Estimates from a network trained on simulations for possibly hypothetical materials (not simulated directly)

Zr8C5 (space group P4_332, cubic) | ML-r2SCAN | Debye temperature: 528 K